1. Cd2Sb2O7 (Imma): ML-r2SCAN Tr(κ_L)/3 of the isotopically pure material at 300 K (BTE, r2SCAN functional) 3.20 W/m-K
2. rhombohedral I6O18Rb2Si (#148), at 300 kelvin: ML-r2SCAN isotopically pure κ_ph 1.57 W/m-K
3. trigonal Mn2O7Sb2 (#152): ML-r2SCAN Tr(κ_L)/3 of the isotopically pure material at 300 K (BTE, r2SCAN functional) 3.3 W/m-K
4. orthorhombic CaO6SrZn2 (#38), at 300 kelvin: ML-r2SCAN isotopically pure κ_ph 3.20 W/m-K